ML-r2SCAN with HSE06's shift gives amorphous Y79W21 oxide (remark: a learned potential made the glass; this method failed a lab check) a predicted Tauc gap of 4.3 eV.
ML-r2SCAN+rVV10 predicts that Cs₄H₂₅C₁₈SN₁₁ in P2₁/m, monoclinic has a shear modulus of 5 GPa.
ML-r²SCAN gives Mn₆V₃Ni₁₃Pt₁₃ in C2, monoclinic a shear modulus of 91 GPa.
ML-BEEF-vdW, on RPBE's structures gives the (010) surface plane of Mg₂FeO₃ in Cm, monoclinic an adsorption energy of CO by BEEF-vdW of -0.8 eV.